# Machine-learning estimates for possibly hypothetical materials

Ca₂(Te₂O₅)(TeO₃) (space group P-1, no. 2), substitutional Na impurity at the Ca site (Na_Ca) | ML-r2SCAN with HSE06 band edges (remark: further charges may be stable) | acceptor level (-/0) above E_v 1.18 eV
Sr₃BeSi₁₂O₂₈ (space group P1, no. 1), substitutional N impurity at the O site (N_O) | ML-r2SCAN with HSE06 band edges (remark: further charges may be stable) | acceptor level (-/0) above E_v 2.51 eV
InGa₃N₄ (space group Cm, no. 8), substitutional Mg impurity at the In site (Mg_In) | ML-r2SCAN with HSE06 band edges (remark: further charges may be stable) | acceptor level (-/0) above E_v 0.24 eV
In(SeO₃)(OH) (space group P-1, no. 2), substitutional Bi impurity at the O site (Bi_O) | ML-HSE06 hybrid DFT (remark: further charges may be stable) | acceptor level (-/0) above E_v 3.29 eV
TiSn₃O₈ (space group Immm, no. 71), substitutional C impurity at the O site (C_O) | ML-HSE06 hybrid DFT (remark: further charges may be stable) | acceptor level (-/0) above E_v 2.69 eV
RbIO4 (space group I41/a), Cl on O's site | ML-r2SCAN with HSE06 band edges (remark: further charges may be stable) | acceptor level (-/0) above E_v 2.71 eV
Ta₂RuPtSn₂ (space group I-42d, no. 122), substitutional Bi impurity at the Sn site (Bi_Sn) | ML-DD-RSH-CAM (remark: further charges may be stable) | acceptor level (-/0) above E_v 1.40 eV
ZnS (space group F-43m, no. 216), substitutional Fe impurity at the Zn site (Fe_Zn) | ML-HSE06 hybrid DFT (remark: further charges may be stable) | acceptor level (-/0) above E_v 3.01 eV
BiAlO3 (space group R-3c), N on O's site | ML-r2SCAN with HSE06 band edges (remark: further charges may be stable) | acceptor level (-/0) above E_v 1.14 eV
In₃AlAs₄ (space group P-43m, no. 215), substitutional Y impurity at the Al site (Y_Al) | ML-r2SCAN+rVV10 with HSE06 band edges (remark: further charges may be stable) | acceptor level (-/0) above E_v 1.65 eV
Rb2ZnH4 (space group Pnma), Li on Zn's site | ML-r2SCAN with HSE06 band edges (remark: further charges may be stable) | acceptor level (-/0) above E_v 1.82 eV
Mg3ZnTe4 (space group P-43m), Te vacancy | ML-DD-RSH-CAM (remark: further charges may be stable) | acceptor level (-/0) above E_v 2.94 eV
IrSbTe (space group P2₁3, no. 198), substitutional As impurity at the Te site (As_Te) | ML-r2SCAN with HSE06 band edges (remark: further charges may be stable) | acceptor level (-/0) above E_v 0.00 eV
FrKMoO₄ (space group P-4m2, no. 115), substitutional Dy impurity at the K site (Dy_K) | ML-HSE06 hybrid DFT (remark: further charges may be stable; 4f levels left out) | acceptor level (-/0) above E_v 5.70 eV
In2S3 (space group R-3c), Mg on In's site | ML-r2SCAN with HSE06 band edges (remark: further charges may be stable) | acceptor level (-/0) above E_v 0.25 eV
Cs₄CdSbAs (space group R3m, no. 160), Cd on the As site (Cd_As) | ML-HSE06 hybrid DFT (remark: further charges may be stable) | acceptor level (-/0) above E_v 1.18 eV
Cd₄Te₃Se (space group Pmn2₁, no. 31), Te vacancy defect (v_Te) | ML-HSE06 hybrid DFT (remark: further charges may be stable) | acceptor level (-/0) above E_v 1.57 eV
M-TbTaO₄, substitutional Ru impurity at the Ta site (Ru_Ta) | ML-r2SCAN with HSE06 band edges (remark: further charges may be stable; 4f levels left out) | acceptor level (-/0) above E_v 2.84 eV
Na2AgPS4 (space group I-42m), Y on Ag's site | ML-DD-RSH-CAM (remark: further charges may be stable) | acceptor level (-/0) above E_v 3.21 eV
Li3GdP2 (space group P-3m1), P vacancy | ML-DD-RSH-CAM (remark: further charges may be stable) | acceptor level (-/0) above E_v 1.13 eV
SiC (space group P3m1, no. 156), substitutional Ge impurity at the Si site (Ge_Si) | ML-HSE06 hybrid DFT (remark: further charges may be stable) | acceptor level (-/0) above E_v 3.42 eV
Ca(N3)2 (space group Fddd), interstitial H | ML-HSE06 hybrid DFT (remark: further charges may be stable) | acceptor level (-/0) above E_v 2.92 eV
GeSiS₃ (space group P2₁, no. 4), substitutional Ti impurity at the Ge site (Ti_Ge) | ML-r2SCAN+rVV10 with HSE06 band edges (remark: further charges may be stable) | acceptor level (-/0) above E_v 2.23 eV
CuBS2 (space group I-42d), S on B's site | ML-r2SCAN with HSE06 band edges (remark: further charges may be stable) | acceptor level (-/0) above E_v 1.32 eV
KAg2AsSe4 (space group Pmn21), Ni on Ag's site | ML-r2SCAN with HSE06 band edges (remark: further charges may be stable) | acceptor level (-/0) above E_v 1.16 eV
Ag₂InAlO₄ (space group P-3m1, no. 164), substitutional Mg impurity at the Al site (Mg_Al) | ML-r2SCAN with HSE06 band edges (remark: further charges may be stable) | acceptor level (-/0) above E_v 0.29 eV
Sr₃InCrO₆ (space group R-3c, no. 167), Cr on the In site (Cr_In) | ML-r2SCAN with HSE06 band edges (remark: further charges may be stable) | acceptor level (-/0) above E_v 3.71 eV
Ge2Se3S (space group Cm), Sb on Ge's site | ML-r2SCAN+rVV10 with HSE06 band edges (remark: further charges may be stable) | acceptor level (-/0) above E_v 1.43 eV
Ba₂Ga₂Se₅ (space group Pbca, no. 61), Se vacancy defect (v_Se) | ML-DD-RSH-CAM (remark: further charges may be stable) | acceptor level (-/0) above E_v 2.69 eV
HfTiO₄ (space group P-1, no. 2), substitutional N impurity at the O site (N_O) | ML-HSE06 hybrid DFT (remark: further charges may be stable) | acceptor level (-/0) above E_v 2.07 eV
Si₃Sb₄ (space group P6₃/m, no. 176), Sb vacancy defect (v_Sb) | ML-DD-RSH-CAM (remark: further charges may be stable) | acceptor level (-/0) above E_v 0.17 eV
BiGaIr2Se6 (space group P21/m), N on Se's site | ML-r2SCAN with HSE06 band edges (remark: further charges may be stable) | acceptor level (-/0) above E_v 0.06 eV